Predictions of a model fitted to DFT for real and hypothetical materials (not simulated directly):

| Compound | Space group | System | Functional | Remark | Ionization energy [eV] |
|---|---|---|---|---|---|
| tetragonal LiAlTiO$_4$ | P4$_1$22, no. 91 | (110) slab | ML-r²SCAN | - | 6.6 |
| cubic KBaBWO$_6$ | F-43m, no. 216 | (210) slab | ML-r²SCAN | - | 5.4 |
| orthorhombic Ba$_3$Sr$_2$MgSi$_3$ | Pbca, no. 61 | (110) slab | ML-r²SCAN | - | 2.2 |
| hexagonal sodium iodide | P6$_3$mc, no. 186 | (10-10) slab | ML-r²SCAN | - | 6.5 |
| Au2SrIn2S5 | C2221 | (011) surface | ML-r²SCAN | - | 6.0 |
| triclinic C$_6$H$_{14}$S$_2$Te | P-1, no. 2 | (100) slab | ML-r2SCAN+rVV10 | - | 4.6 |
| tetragonal Mn$_2$Ni$_2$Ir$_2$Ru$_2$O$_{11}$ | P4$_1$22, no. 91 | (001) slab | ML-r2SCAN+U | - | 4.7 |
| SrLa2ZnO5 | I4/mcm | (102) surface | ML-r²SCAN | - | 4.4 |
| Rb3NaCu2P2 | Pm | (001) surface | ML-r2SCAN+rVV10 | - | 1.5 |
| trigonal Th$_2$N$_2$Te | P-3m1, no. 164 | (01-11) slab | ML-r²SCAN | - | 4.3 |
| RbCr2O4(AsO4) | C2/c | (100) surface | ML-r²SCAN | - | 6.2 |
| NaCa4Tl3In4Se12 | Cm | (110) surface | ML-r²SCAN | - | 5.2 |
| monoclinic KTlZrTe$_3$ | P2$_1$/m, no. 11 | (10-1) slab | ML-r²SCAN | - | 3.7 |
| SrYbHoO4 | P3 | (0001) surface | ML-r²SCAN | 4f levels left out | 3.5 |
| cubic YErZnSe$_2$O$_6$ | F-43m, no. 216 | (110) slab | ML-r²SCAN | 4f levels left out | 5.3 |
| Ba4Al2Se2S5 | P4/mbm | (100) surface | ML-r²SCAN | - | 4.9 |
| triclinic Sr$_3$Mn$_6$Cd$_2$As$_{10}$ | P-1, no. 2 | (100) slab | ML-r²SCAN | - | 4.1 |
| tetragonal Zn$_3$Ga$_2$Cr$_{12}$S$_{24}$ | I-4m2, no. 119 | (100) slab | ML-r²SCAN | - | 5.6 |
| orthorhombic TlAsO$_2$ | Pca2$_1$, no. 29 | (010) slab | ML-r²SCAN | - | 5.4 |
| trigonal zinc aluminum selenide | P-3m1, no. 164 | (0001) slab | ML-r2SCAN+rVV10 | - | 4.8 |
| NaCuZrS3 | Pnma | (001) surface | ML-r²SCAN | - | 3.4 |
| monoclinic magnesium orthovanadate | C2/m, no. 12 | (20-1) slab | ML-r2SCAN+U | - | 7.9 |
| švenekite (calcium dihydrogen arsenate) | - | (110) slab | ML-r²SCAN | - | 7.6 |
| monoclinic NaSrInS$_3$ | C2/m, no. 12 | (001) slab | ML-r2SCAN+rVV10 | - | 4.4 |